ZnGeAs2 (I-42d), interstitial H, in the growth that favours it most | ML-r2SCAN with HSE06 band edges (remark: further charges may be stable) | formation energy (E_F = E_g/2): 1.8 eV
Ag2CdSnSeS3 (Cm, #8), Se-site vacancy, in the growth that favours it most | ML-r2SCAN+rVV10 with HSE06 band edges (remark: further charges may be stable) | formation energy (E_F = E_g/2): 1.6 eV
GeN2 (Pa-3, #205), In substituting for Ge | an ML model of the study of a defect (r2SCAN, against HSE06's band edges, with one trapped carrier's self-interaction removed) (remark: further charges may be stable) | formation energy of the defect with the Fermi level at mid-gap, under growth conditions that favour it: 0.7 eV
Na2SrAg6As2O10 (P-62m, #189), native As interstitial, in the growth that favours it most | ML-r2SCAN with HSE06 band edges (remark: further charges may be stable) | formation energy (E_F = E_g/2): 4.7 eV
Sr4O(SeO3)Se2 (Pm), interstitial Ag | an ML model of the study of a defect (r2SCAN, against HSE06's band edges, with one trapped carrier's self-interaction removed) (remark: further charges may be stable) | formation energy of the defect with the Fermi level at mid-gap, under growth conditions that favour it: 1.7 eV
Ba2WO2N2 (C2/m, #12), Sc substituting for W, in the growth that favours it most | ML-r2SCAN with HSE06 band edges (remark: further charges may be stable) | formation energy (E_F = E_g/2): 2.8 eV
RbMgF3 (P6_3/mmc, #194), Co substituting for Mg, in the growth that favours it most | ML-r2SCAN with HSE06 band edges (remark: further charges may be stable) | formation energy (E_F = E_g/2): 0.1 eV
BeGeP2 (I-42d, #122), P on the Ge site, in the growth that favours it most | ML-r2SCAN with HSE06 band edges (remark: further charges may be stable) | formation energy (E_F = E_g/2): 0.6 eV
Mg3HfO5 (P-1, #2), native Hf interstitial, in the growth that favours it most | ML-r2SCAN with HSE06 band edges (remark: further charges may be stable) | formation energy (E_F = E_g/2): 0.0 eV
Sr3Zn3Te2O12 (Ia-3d, #230), Zn on the Te site, in the growth that favours it most | ML-r2SCAN with HSE06 band edges (remark: further charges may be stable) | formation energy (E_F = E_g/2): 6.0 eV
Sc2SeS2 (Immm, #71), H interstitial defect, in the growth that favours it most | ML-r2SCAN with HSE06 band edges (remark: further charges may be stable) | formation energy (E_F = E_g/2): 1.1 eV
AgCuCdSiSe4 (I-4, #82), Ag on the Cd site, in the growth that favours it most | ML-r2SCAN with HSE06 band edges (remark: further charges may be stable) | formation energy (E_F = E_g/2): 0.2 eV